cubic Ba2InSbO6 [No. 225], F(O) by ML-HSE (remark: further charges may be stable) -> transition level below conduction band (+1/0) 0.00 eV
cubic ZrNp3Cd3B2O16 [No. 215] by ML-r²SCAN -> formation energy with spin-orbit coupling -2.72 eV/atom
triclinic Ag6Cr10O33 [No. 2] by ML-r2SCAN shifted to the HSE06 gap -> Abbe number 5.81
P-3m1 Mg3Sb2(0001) on F-43m BeTe(110) by ML-r2SCAN+rVV10 -> interface dipole -0.67 eV
monoclinic C14H20S5 [No. 4] by ML-r2SCAN+rVV10 shifted to the HSE06 gap -> refractive index at long wavelengths 1.84
monoclinic NaAg2SnGe2F18 [No. 10] by ML-r²SCAN -> mean phonon frequency 286 cm-1
tetragonal Nd3Zr3Ta3Ni3SnO4 [No. 129] by ML-r²SCAN -> interband ε2 (2 eV) 17.7
orthorhombic Zn2In6SiAs3Au3 [No. 65] by ML-r²SCAN -> interband ε2 (1 eV) 26.2
monoclinic Hf(S2O5)(SO4) [No. 9] by ML-r2SCAN with spin–orbit coupling -> conduction spin splitting coefficient α 0.0903 eV Å
hexagonal V2Ni3Ge [No. 194] by ML-r²SCAN -> highest plasma frequency 2.71 eV
rhombohedral Y2AuN [No. 166] by ML-r²SCAN -> transverse sound speed 2.42 km/s
orthorhombic Y2Ag3Si [No. 69] by ML-r²SCAN -> absorption of a small sphere in water (700 to 1350 nm) 5.43 μm²/μm³
Y3Pd7Ag2 [R-3m] by ML-r²SCAN -> absorption of a small sphere in water (400 to 700 nm) 16.8 μm²/μm³
orthorhombic Gd3MoO7 [No. 19] by ML-r2SCAN+U shifted to the HSE06 gap -> efficiency of an ideal solar cell 0.5 μm thick by direct absorption 9.5 %
hexagonal Sr2SnPb5Se8 [No. 187] by ML-r2SCAN+rVV10 shifted to the HSE06 gap -> efficiency of an ideal solar cell 0.5 μm thick by direct absorption 22.4 %
Ru3Ir4Ga [I4/mmm] by ML-BEEF-vdW -> density 17.2 g/cm³